Surrogate-model predictions

When a film of BaSe(100) (Fm-3m) on PbSe(100) (Fm-3m) is calculated with ML-estimated r²SCAN+rVV10, the work per unit area to separate the interface into two free surfaces is 0.48 J m-2.

We ran ML-estimated r²SCAN+rVV10 on a film of BaTiF6(11-20) (R-3m) on BaO2(110) (I4/mmm) and found that its work per unit area to separate the interface into two free surfaces is 0.44 J m-2.

We ran ML-estimated r²SCAN+rVV10 on a film of Nb3S4(10-10) (P6_3/m) on BaSiF6(10-10) (R-3m) (remark: this method failed a lab check: work of separation) and found that its work per unit area to separate the interface into two free surfaces is 0.58 J m-2.

When a film of TiSi2(010) (Fddd) on SrSn2As2(0001) (R-3m) is calculated with ML-estimated r²SCAN+rVV10, the work per unit area to separate the interface into two free surfaces is 1.02 J m-2.

When P42/mnm RuO2(100) on Pm-3m Sc3InN(110) is calculated with ML-estimated r²SCAN+rVV10, the work per unit area to separate the interface into two free surfaces is 4.52 J m-2.

When a film of SrNb4O6(001) (P4/mmm) on Cr(100) (Im-3m) is calculated with ML-estimated r²SCAN+rVV10, the work per unit area to separate the interface into two free surfaces is 2.73 J m-2.

When a film of BaMoO3(110) (Pm-3m) on Si(100) (Fd-3m) is calculated with ML-estimated r²SCAN+rVV10 (remark: this method failed a lab check: work of separation), the work per unit area to separate the interface into two free surfaces is 2.7 J m-2.

We ran ML-estimated r²SCAN+rVV10 on a film of Pd3S(111) (Cmcm) on IrO2(101) (P4_2/mnm) and found that its work per unit area to separate the interface into two free surfaces is 2.13 J m-2.

When a film of Ir2Si(100) (Pnma) on CuAu3(100) (Pm-3m) is calculated with ML-estimated r²SCAN+rVV10, the work per unit area to separate the interface into two free surfaces is 3.64 J m-2.

We ran ML-estimated r²SCAN+rVV10 on the Pt(111)–WSi2(001) interface (remark: this method has passed no lab check, and failed one on pairs that react) and found that its reversible work per unit area to separate the interface into two free surfaces is 4.87 J m-2.

We ran ML-estimated r²SCAN+rVV10 on a film of IrO2(110) (P4_2/mnm) on Zr2Ni(101) (I4/mcm) and found that its work per unit area to separate the interface into two free surfaces is 5.74 J m-2.

We ran ML-estimated r²SCAN+rVV10 on the Pt(111)–NaCl(001) interface (remark: this method failed a lab check: a work of adhesion's change between two substrates) and found that its reversible work per unit area to separate the interface into two free surfaces is 0.54 J m-2.

We ran ML-estimated r²SCAN+rVV10 on a film of Co2MnGa(111) (Fm-3m) on Sb2Te2Se(0001) (R-3m) (remark: this method failed a lab check: work of separation) and found that its work per unit area to separate the interface into two free surfaces is 1.78 J m-2.

When a film of Fe3Al2Si4(010) (Cmcm) on ZnAl2S4(110) (Fd-3m) is calculated with ML-estimated r²SCAN+rVV10 (remark: this method failed a lab check: work of separation), the work per unit area to separate the interface into two free surfaces is 1.51 J m-2.

We ran ML-estimated r²SCAN+rVV10 on a film of YSi2(103) (I4_1/amd) on Ti3SiC2(0001) (P6_3/mmc) and found that its work per unit area to separate the interface into two free surfaces is 3.63 J m-2.

We ran ML-estimated r²SCAN+rVV10 on P63/mmc YSF(0001) on Pnma YF3(101) and found that its work per unit area to separate the interface into two free surfaces is 1.07 J m-2.